ML-hybrid DFT (HSE06) predicts that Y7W16SbO48 [P-31m, #162] has an estimated VBM–CBM gap of 2.06 eV.
ML-hybrid DFT (HSE06) predicts that Ca14SrZnO16 [P4mm, #99] has an estimated VBM–CBM gap of 5.01 eV.
ML-DD-r2SCANH with spin-orbit coupling predicts that Hg4SiTe6 [P213, #198] has an estimated VBM–CBM gap of 0.82 eV.
ML-hybrid DFT (HSE06) gives Ca3GeTe4 [R3m, #160] an estimated VBM–CBM gap of 1.59 eV.